Learned estimates of DFT results for real and hypothetical materials (not calculations):

When a Ni2In3(10-10) [P-3m1]/Bi2Te3(0001) [R-3m] stack is calculated with ML-r2SCAN+rVV10 with HSE06 band edges (remark: this method failed a lab check), the n-type barrier height is -0.63 eV. We ran ML-DFT (r2SCAN) on the (115) surface of MgNi15Sn4 (No. 123) and found that its ΔE_H2O* (r2SCAN) is -0.70 eV. We ran ML-DFT (r2SCAN) on amorphous Fe62Co22B7Nb9 (remark: a learned potential made the glass; the modulus is about 15% above a fully relaxed glass's) and found that its E is 153 GPa. We ran ML-HSEsol on Ga3In2P5 (C2) and found that its optical permittivity ε_opt is 9.2. When the Ga2AsP(110)–Sc5Sn3 interface is calculated with ML-DFT (r2SCAN), the energy per unit interface area is -0.74 J m⁻². We ran ML-r2SCAN+rVV10 with HSE06 band edges on a NbP(103) [I4_1md]/B4C(010) [Cm] stack, coincidence cell 2 (remark: this method failed a lab check) and found that its n-type barrier height is 2.14 eV. We ran ML-DFT (r2SCAN) on the ZnSe(110)–ZrPd3 interface and found that its energy per unit interface area is 1.07 J m⁻². We ran ML-r2SCAN+rVV10 with HSE06 band edges on a WC(10-10) [P-6m2]/BAs(110) [F-43m] stack (remark: this method failed a lab check) and found that its n-type barrier height is 0.98 eV. We ran ML-DFT (r2SCAN) on the (101) surface of K2Cd(SeO4)2·2H2O (No. 2) and found that its surface formation energy is 0.27 J m⁻². We ran ML-r2SCAN+rVV10 on ZnIn2Po4 (No. 82) and found that its predicted VBM–CBM gap is 0.30 eV. When NiAl(110)/rutile-structured SiO2(110) is calculated with ML-r2SCAN+rVV10 (remark: this method failed a lab check), the work of separation is 0.91 J m⁻². When a-Co68Hf16Mo7Al9 is calculated with ML-DFT (r2SCAN) (remark: a learned potential made the glass), the energy of formation ΔEf is -0.04 eV per atom. When melt-quenched amorphous 85.1SnO2–6.4Al2O3–8.5SiO2 (mol%) is calculated with ML-r2SCAN+rVV10 (remark: a learned potential made the glass), the density is 5.96 g cm⁻³. When Sr0.5Pb0.5Ti0.75Ge0.25O3/La0.5Y0.5ScO3 on LaAlO3(001) is calculated with an ML model of a dielectric-dependent hybrid+SOC (remark: this method failed a lab check), the valence-band offset (Sr0.5Pb0.5Ti0.75Ge0.25O3 minus La0.5Y0.5ScO3) is 1.04 eV. When NaBePO4 (Pna21) is calculated with ML-hybrid DFT (HSE06), the optical permittivity ε_opt is 2.36. We ran ML-DD-r2SCANH with spin-orbit coupling on AgIn5Hf2(FeO3)8 (R-3) and found that its predicted VBM–CBM gap is 3.15 eV. When SrPt3O4 (No. 10) is calculated with ML-DFT (r2SCAN), the resistivity ρ at 300 K is 11.1 micro-ohm cm. We ran ML-r2SCAN+rVV10 with HSE06 band edges on a TiC(100) [Fm-3m]/Ag2O(100) [Pn-3m] stack (remark: this method failed a lab check) and found that its n-type barrier height is -0.01 eV. When BaGe2O2N2 (Pbcn) is calculated with ML-DFT (r2SCAN), the conduction-band effective mass is 0.39 m_0. We ran ML-r2SCAN+rVV10 on Al(111)/BaO(110) (remark: this method failed a lab check) and found that its work of separation is 1.38 J m⁻². We ran ML-r2SCAN+rVV10 on NbIr3(111) [Pm-3m] deposited on CdS(110) [F-43m] (remark: this method failed a lab check) and found that its work of separation is 2.07 J m⁻². We ran ML-r2SCAN+U on MgMoF6 (I4/mmm) and found that its hole mass is 10.6 m_0. We ran ML-DFT (r2SCAN) on CaMg5Zn2Ag2Au (No. 63) and found that its E_f is -0.27 eV per atom. When La3Y3Sc5Ga5O24 (P-3m1) is calculated with ML-HSE06+D3, the predicted VBM–CBM gap is 5.26 eV. When the v_Tl defect in TlInS2 (No. 19) (in the growth that favours it most) is calculated with ML-r2SCAN+rVV10 with HSE06 band edges (remark: further charges may be stable), the formation energy with the Fermi level at midgap is 0.16 eV. We ran ML-DFT (r2SCAN) on Ti4GaSi7 (I-4m2) and found that its resistivity ρ at 300 K is 28.4 micro-ohm cm. When the F_S defect in Sr2SnS4 (No. 40) (in the growth that favours it most) is calculated with ML-r2SCAN+rVV10 with HSE06 band edges (remark: further charges may be stable), the formation energy with the Fermi level at midgap is 1.28 eV. We ran ML-r2SCAN+rVV10 with HSE06 band edges on Tl(0001) on KMgF3(110) (cubic perovskite structure) and found that its n-type barrier height is 2.87 eV. We ran ML-DD-r2SCANH with spin-orbit coupling on BaYGaGeO6 (No. 7) and found that its predicted VBM–CBM gap is 5.43 eV. When Cr2F7 (No. 74) is calculated with ML-hybrid DFT (HSE06), the predicted VBM–CBM gap is 2.99 eV. When Ca2BiSb2HO2F2 (No. 9) is calculated with ML-r2SCAN+rVV10, the bulk modulus B0 is 38.9 GPa. When the (0001) surface of Rb2Se (No. 166) is calculated with ML-r2SCAN+rVV10, the surface formation energy is 0.18 J m⁻².